Approximate values from a learned model for real and hypothetical materials (not simulated directly):

Task: estimate the ML-r2SCAN with HSE06 band edges result for dimolybdenum boride on 6H-SiC(0001) (remark: this method failed a lab check).
Answer: EF − Ev at the interface 2.0 eV

Task: estimate the ML-r2SCAN with HSE06 band edges result for VPd2 on Ga2AsP(110) (remark: this method failed a lab check).
Answer: EF − Ev at the interface 0.7 eV

Q: What does ML-r2SCAN with HSE06 band edges give for ScRh on InGaAs2(001) (remark: this method failed a lab check)?
A: The EF − Ev at the interface is 0.8 eV.

Task: estimate the ML-r2SCAN with HSE06 band edges result for niobium digermanide on aluminum nitride (000-1) (remark: this method failed a lab check).
Answer: EF − Ev at the interface 3.1 eV

Task: estimate the ML-r2SCAN with HSE06 band edges result for pentaniobium trisilicide on 4H-SiC(000-1) (remark: this method failed a lab check).
Answer: EF − Ev at the interface 1.6 eV

Q: What does ML-r2SCAN with HSE06 band edges give for niobium monoboride on beryllium telluride (001) (remark: this method failed a lab check)?
A: The EF − Ev at the interface is 0.6 eV.

Task: estimate the ML-r2SCAN with HSE06 band edges result for niobium disilicide on aluminum nitride (10-10) (remark: this method failed a lab check).
Answer: EF − Ev at the interface 3.3 eV

Q: What does ML-r2SCAN with HSE06 band edges give for Er5Ga3 on gallium nitride (10-10) (remark: this method failed a lab check; 4f levels left out)?
A: The EF − Ev at the interface is 2.4 eV.